ML estimates for known or invented materials (not simulated directly)

Calculations on Rb2Ba3Cu2Ti2S10 in #12 with ML-r²SCAN+rVV10 and r²SCAN yield a hole polaron binding energy of 93 meV.